{"formula": "Hf2RhCu", "sg": "P4/mmm, No. 123", "xc": "ML-r2SCAN meta-GGA", "bulk modulus K [GPa]": 163}
{"formula": "Nb2SbTeRu2", "sg": "C2", "xc": "ML-r2SCAN+rVV10", "bulk modulus K [GPa]": 173}